| Crystal | Functional | Remark | W_sep [J m-2] |
|---|---|---|---|
| NaCl-type LiI(110) grown on zircon-type CaCrO4(100) | ML-r2SCAN+rVV10 | this method failed a lab check | 0.55 |
| Fm-3m K2SiF6(111) on Cmcm Ta3N5(001) | ML-r2SCAN+rVV10 | this method failed a lab check | 0.54 |
| B1 LiF(100) grown on cubic BaSnO3(110) | ML-r2SCAN+rVV10 | this method failed a lab check | 0.64 |
| hexagonal Ta4AlC3(0001) grown on tetragonal PbTiO3(100) | ML-r2SCAN+rVV10 | this method failed a lab check | 2.68 |
| cubic CoSi2(111) grown on tetragonal Nb5Te4(100) | ML-r2SCAN+rVV10 | this method failed a lab check | 0.74 |
| chalcopyrite AgAlTe2(101) grown on orthorhombic Ti3B4(001), fit 2 | ML-r2SCAN+rVV10 | this method failed a lab check | 1.86 |
| cubic TiIr3(110) grown on hexagonal YSF(10-10) | ML-r2SCAN+rVV10 | this method failed a lab check | 1.38 |
| face-centered cubic Al(110) grown on Mn5Si3-type Y5Si3(10-10), fit 3 | ML-r2SCAN+rVV10 | this method failed a lab check | 2.42 |
| trigonal PtSe2(0001) grown on hexagonal MoTe2(0001) | ML-r2SCAN+rVV10 | this method failed a lab check | 0.34 |
| CaF2-type NiSi2(110) grown on tetragonal XeF2(110) | ML-r2SCAN+rVV10 | this method failed a lab check | 2.14 |
| cubic NaF(100) grown on tetragonal MnO2(101) | ML-r2SCAN+rVV10 | this method failed a lab check | 0.56 |
| Im-3 IrSb3(110) on Cmce P(010) | ML-r2SCAN+rVV10 | this method failed a lab check | 0.86 |
| half-Heusler YPtSb(100) grown on orthorhombic perovskite YScO3(100), fit 3 | ML-r2SCAN+rVV10 | this method failed a lab check | 1.25 |
| F-43m ZnS(110) on P63/mmc InSe(0001) | ML-r2SCAN+rVV10 | this method failed a lab check | 0.22 |
| trigonal TiSe2(0001) grown on CsCl-type ErMg(110), fit 3 | ML-r2SCAN+rVV10 | this method failed a lab check | 2.04 |
| I4/m Ga2Te5(100) on Fm-3m Ag(100), fit 3 | ML-r2SCAN+rVV10 | this method failed a lab check | 1.00 |
| hexagonal WC(10-10) grown on rhombohedral ScCl3(0001) | ML-r2SCAN+rVV10 | this method failed a lab check | 0.21 |
| orthorhombic GeS(100) grown on cubic BaO(100) | ML-r2SCAN+rVV10 | this method failed a lab check | 0.66 |
| rhombohedral PdCoO2(0001) grown on trigonal SiO2(10-10) | ML-r2SCAN+rVV10 | this method failed a lab check | 3.30 |
| orthorhombic Cu2SnTe3(010) grown on rhombohedral Pt2Te3(0001) | ML-r2SCAN+rVV10 | this method failed a lab check | 0.30 |
| hexagonal Zr(10-10) grown on rhombohedral BiI3(01-12) | ML-r2SCAN+rVV10 | this method failed a lab check | 2.18 |
| orthorhombic Pd3Te2(110) grown on zircon-type HfSiO4(100) | ML-r2SCAN+rVV10 | this method failed a lab check | 0.63 |
| rhombohedral Sr2NI(0001) grown on zircon-type CaCrO4(100) | ML-r2SCAN+rVV10 | this method failed a lab check | 0.31 |
| tetragonal CoPt(101) grown on CrSi2-type TaGe2(0001) | ML-r2SCAN+rVV10 | this method failed a lab check | 4.12 |
| R32 Ni3Se2(10-11) on F-43m GaP(110) | ML-r2SCAN+rVV10 | this method failed a lab check | 0.82 |
| tetragonal Nb3Si2(110) grown on hexagonal GaN(11-20) | ML-r2SCAN+rVV10 | this method failed a lab check | 2.80 |
| hexagonal Mg(10-11) grown on rhombohedral NaScO2(10-14) | ML-r2SCAN+rVV10 | this method failed a lab check | 0.61 |
| pyrite CuS2(100) grown on hexagonal close-packed Lu(10-11) | ML-r2SCAN+rVV10 | this method failed a lab check | 4.93 |
| hexagonal CuS(0001) grown on hexagonal YSi2(10-11) | ML-r2SCAN+rVV10 | this method failed a lab check | 1.50 |
| cubic TiN(100) grown on anti-K2NiF4-type Ca4P2O(001), fit 2 | ML-r2SCAN+rVV10 | this method failed a lab check | 0.74 |
| cubic SiGe(110) grown on body-centered cubic Ta(110) | ML-r2SCAN+rVV10 | this method failed a lab check | 3.77 |
| tetragonal In2S3(001) grown on monoclinic Bi2In4S9(100) | ML-r2SCAN+rVV10 | this method failed a lab check | 0.43 |